Estimated by a model fitted to DFT

Task: estimate the ML-HSE06 hybrid DFT result for a niobium-for-silicon substitution complexed with a bromine-for-silicon substitution in 4H-silicon carbide (P6$_{3}$mc).
Answer: E$_{b}$ (positive = bound) for neutral pair from neutral constituents 0.96 eV